Machine-learning estimates, not calculations

ML-predicted hybrid DFT (HSE06) gives a beryllium interstitial paired with a vanadium interstitial in diamond cubic elemental silicon (remark: shallow levels aren't counted) a (0/+) charge transition level above the VBM of 1.01 eV.
ML-estimated HSE06 gives P in place of one C atom beside a Nb_C substitution in 4H-SiC (P63mc) (remark: shallow levels aren't counted) a transition level above valence band (+2/+1) of 2.15 eV.
surrogate HSE06 predicts that Ba replacing a Ga atom paired with an O interstitial in monoclinic Ga2O3 (remark: shallow levels aren't counted) has a thermodynamic charge transition level (+1/0) from the valence band of 1.09 eV.
ML-estimated HSE06 predicts that the nearest-neighbour pair of K at a site normally held by W and the Se monovacancy in bulk 2H-WSe2 (remark: shallow levels aren't counted) has a transition level above valence band (-2/-3) of 1.36 eV.
estimated HSE06 gives Ga on the As site paired with Ge at a Ga site in zinc-blende GaAs (remark: shallow levels aren't counted) a location of ε(+1/0) above the valence band edge of 0.11 eV.
ML-HSE06 predicts that the 1NN complex of one Si atom in place of a host Ga atom with C at an interstitial site in wurtzite GaN (remark: shallow levels aren't counted) has a location of ε(+3/+2) above the valence band edge of 0.56 eV.
surrogate HSE06 predicts that Ca substituting for In next to a Fe_i interstitial in zinc-blende InP (F-43m) (remark: shallow levels aren't counted) has a (+1/0) level measured from the valence band maximum of 0.56 eV.